Estimates, from a fitted model

compound | ML-estimated ΔH_f [eV per atom]
Li6Cl3P: -1.50
Cs3Mo2O8Rb: -2.24
TlInO3 (thallium indium oxide): -1.36
trigonal SbTeBr (P3m1): -0.33
Ho6KNO12: -3.31
MgSeO4: -1.67
YP2: -1.18
W3C2 (tungsten carbide): -0.09
MgH2WO5: -2.04
K2NiS2 (potassium nickel sulfide): -1.02
orthorhombic Li3WO3Br (Pmn21): -2.13
H0.46V0.9P0.1O2: -2.29
Fe1.02Te0.2Se0.8: -0.32